Approximate values: calculated results with some random noise added.

The entry for a Be(B)-V(B) pair in cubic boron arsenide (F-43m) (remark: at or just beyond a band edge in HSE06) records the approximate HSE06 hybrid DFT transition level above valence band (+1/0) as -0.13 eV.
System: a Cl(O)-O(i) pair in monoclinic zirconia; functional: approximate PBE0; transition level above valence band (+1/-1): 2.38 eV.
The approximate r2SCAN meta-GGA number for the transition level above valence band (+1/0) of Ta on Hf's site next to a vacancy of O in HfZrO4 (Pc, an ordered alloy) is about 3.93 eV.
Turning to a Zr(Si)-Li(i) pair in alpha-quartz silica (P3_221) (remark: the host may rearrange around Zr_Si–Li_i(-1)), the approximate HSE06 hybrid DFT transition level above valence band (0/-1) amounts to 6.4 eV.
Approximate r2SCAN meta-GGA | a complex of substitutional Sc on the Si site and substitutional vanadium on the Si site in 4H-silicon carbide (P6_3mc) | transition level above valence band (-1/-2) | about 2.52 eV
We consider a Lu(Hf)-Ti(Hf) pair in monoclinic hafnium oxide, for which the approximate PBE0 transition level above valence band (+1/0) is about 1.29 eV.
For a C(O)-Sr(Hf) pair in HZO (Pc, ordered alloy) (remark: C_O–Sr_Hf(+4) may not be converged; the host may rearrange around C_O–Sr_Hf(+2)), the transition level above valence band (+4/+2) at the approximate HSE06 hybrid DFT level of theory is 3.23 eV.
For O vacancy in cubic Sc2O3 (Ia-3), the approximate r2SCAN meta-GGA transition level above valence band (+2/+1) is 2.49 eV.
Approximate PBE0 | a C(O)-F(O) pair in HZO (Pc, ordered alloy) (remark: the host may rearrange around C_O–F_O(+7); C_O–F_O(+7) may not be converged; the host may rearrange around C_O–F_O(+5)) | transition level above valence band (+7/+5) | about 2.44 eV
Approximate r2SCAN meta-GGA predicts the transition level above valence band (0/-1) for a Hf(Al)-Zr(Al) pair in w-aluminum nitride to be about 4.10 eV.
If approximate PBE0 is used for a Ge(Ga)-O(i) pair in monoclinic gallium oxide, the resulting transition level above valence band (+1/-1) is 3.1 eV.
Property: transition level above valence band (+2/+1); system: Al on Hf's site next to F on O's site in HfO2 (Pca21) (remark: the host may rearrange around Al_Hf–F_O(+2)); approximate HSE06 hybrid DFT value: 0.30 eV.
Property: transition level above valence band (0/-2); system: a La(Hf)-Y(Hf) pair in monoclinic hafnium oxide (P2_1/c) (remark: the host may rearrange around La_Hf–Y_Hf(0)); approximate PBE0 value: 1.82 eV.
In the approximate r2SCAN meta-GGA description of S on N's site next to Sn on Ga's site in wurtzite GaN (P63mc) (remark: at or just beyond a band edge in HSE06), the transition level above valence band (+1/0) is about 2.36 eV.
Approximate HSE06 hybrid DFT predicts the transition level above valence band (-2/-3) for a Sr(Hf)-Ti(Hf) pair in ferroelectric orthorhombic hafnium oxide to be about 4.21 eV.
